Ag2MgGeTe4 [I-42m, No. 121], temperature: 300 by ML-r2SCAN -> mean lattice thermal conductivity with one isotope of each element at 300 K by the Boltzmann equation in r2SCAN 1.14 W/(m K)
Li4MgH6N4 [C2/c], at 300 K by ML-r2SCAN -> isotopically pure lattice thermal conductivity 3.7 W/(m K)